Learned estimates of DFT results for possibly hypothetical materials:

ML-r2SCAN meta-GGA run on largely disordered Al3Cu on amorphous HfO2 with 7 O/nm² between them (remark: a learned potential made the glass; this method failed a lab check) finished: effective work function = 3.48 eV
ML-r2SCAN meta-GGA run on crystalline AlMn on amorphous HfO2 with 7 O/nm² between them (remark: a learned potential made the glass; this method failed a lab check) finished: effective work function = 3.91 eV
ML-r2SCAN meta-GGA run on largely disordered Cu3Zr on ZrO2 (remark: a learned potential made the glass; this method failed a lab check) finished: effective work function = 3.71 eV
ML-r2SCAN meta-GGA run on Lu3V on amorphous ZrO2 (remark: a learned potential made the glass; this method failed a lab check) finished: effective work function = 3.58 eV
ML-r2SCAN meta-GGA run on Tl3Pt on HfO2, interfacial oxygen 7 nm⁻² (remark: a learned potential made the glass; this method failed a lab check) finished: effective work function = 5.26 eV
ML-r2SCAN meta-GGA run on crystalline Hf3Au on HfO2, interfacial oxygen 2 nm⁻² (remark: a learned potential made the glass; this method failed a lab check) finished: effective work function = 3.57 eV
ML-r2SCAN meta-GGA run on Ba3W on ZrO2 (remark: a learned potential made the glass; this method failed a lab check) finished: effective work function = 3.54 eV
ML-r2SCAN meta-GGA run on largely disordered Al3Ni on HfSiO4, interfacial oxygen 2 nm⁻² (remark: a learned potential made the glass; this method failed a lab check) finished: effective work function = 3.90 eV
ML-r2SCAN meta-GGA run on HfSi3 on Al2O3, interfacial oxygen 4.5 nm⁻² (remark: a learned potential made the glass; this method failed a lab check) finished: effective work function = 4.08 eV
ML-r2SCAN meta-GGA run on NiTi on HfO2 (remark: a learned potential made the glass; this method failed a lab check) finished: effective work function = 3.66 eV
ML-r2SCAN meta-GGA run on Al3Sr on HfO2 (remark: a learned potential made the glass; this method failed a lab check) finished: effective work function = 3.28 eV
ML-r2SCAN meta-GGA run on Ca3W on amorphous Al2O3 (remark: a learned potential made the glass; this method failed a lab check) finished: effective work function = 3.28 eV
ML-r2SCAN meta-GGA run on AuPd on SiO2 (remark: a learned potential made the glass; this method failed a lab check) finished: effective work function = 4.94 eV
ML-r2SCAN meta-GGA run on Co3Rh on HfSiO4 (remark: a learned potential made the glass; this method failed a lab check) finished: effective work function = 4.63 eV
ML-r2SCAN meta-GGA run on crystalline Nb3LaN4 on amorphous HfSiO4 (remark: a learned potential made the glass; this method failed a lab check) finished: effective work function = 3.89 eV
ML-r2SCAN meta-GGA run on Al3Hf on Al2O3, interfacial oxygen 7 nm⁻² (remark: a learned potential made the glass; this method failed a lab check) finished: effective work function = 3.52 eV
ML-r2SCAN meta-GGA run on Tl3Hf on SiO2 (remark: a learned potential made the glass; this method failed a lab check) finished: effective work function = 3.81 eV
ML-r2SCAN meta-GGA run on W3Lu on Al2O3 (remark: a learned potential made the glass; this method failed a lab check) finished: effective work function = 3.56 eV
ML-r2SCAN meta-GGA run on CdHf on ZrO2, interfacial oxygen 2 nm⁻² (remark: a learned potential made the glass; this method failed a lab check) finished: effective work function = 3.60 eV
ML-r2SCAN meta-GGA run on crystalline Zr3W on amorphous HfO2 (remark: a learned potential made the glass; this method failed a lab check) finished: effective work function = 3.56 eV
ML-r2SCAN meta-GGA run on Os3Nb on amorphous SiO2 (remark: a learned potential made the glass; this method failed a lab check) finished: effective work function = 4.27 eV
ML-r2SCAN meta-GGA run on crystalline Ti3ZrN4 on ZrO2, interfacial oxygen 2 nm⁻² (remark: a learned potential made the glass; this method failed a lab check) finished: effective work function = 3.92 eV
ML-r2SCAN meta-GGA run on crystalline Tl on HfO2 (remark: a learned potential made the glass; this method failed a lab check) finished: effective work function = 3.92 eV
ML-r2SCAN meta-GGA run on crystalline HfTaN2 on amorphous HfSiO4 with 2 O/nm² between them (remark: a learned potential made the glass; this method failed a lab check) finished: effective work function = 5.03 eV
ML-r2SCAN meta-GGA run on largely disordered Ru3Sr on ZrO2, interfacial oxygen 7 nm⁻² (remark: a learned potential made the glass; this method failed a lab check) finished: effective work function = 3.82 eV
ML-r2SCAN meta-GGA run on crystalline Ir3Zn on Al2O3 (remark: a learned potential made the glass; this method failed a lab check) finished: effective work function = 5.12 eV
ML-r2SCAN meta-GGA run on Bi3W on HfSiO4 (remark: a learned potential made the glass; this method failed a lab check) finished: effective work function = 4.38 eV
ML-r2SCAN meta-GGA run on crystalline Hf3TiC4 on HfSiO4 (remark: a learned potential made the glass; this method failed a lab check) finished: effective work function = 4.87 eV
ML-r2SCAN meta-GGA run on Ti3Mo on HfSiO4 (remark: a learned potential made the glass; this method failed a lab check) finished: effective work function = 3.97 eV
ML-r2SCAN meta-GGA run on Ca3Pt on amorphous ZrO2 (remark: a learned potential made the glass; this method failed a lab check) finished: effective work function = 3.55 eV
ML-r2SCAN meta-GGA run on Ir3Hf on HfO2 (remark: a learned potential made the glass; this method failed a lab check) finished: effective work function = 4.30 eV
ML-r2SCAN meta-GGA run on Pt3Tc on Al2O3, interfacial oxygen 4.5 nm⁻² (remark: a learned potential made the glass; this method failed a lab check) finished: effective work function = 5.94 eV